Surrogate-model predictions

At the ML-r2SCAN level, Co migration by the interstitial mechanism in GeO2 in P42/mnm (rutile, charge 0) shows a migration barrier of 0.41 eV. At the estimated r2SCAN level, Co migration by the vacancy mechanism in SiC in P63mc (4H, on Si's site, paired with a vacancy of Si, charge +3) shows a kinetic barrier to long-range diffusion of 5.29 eV.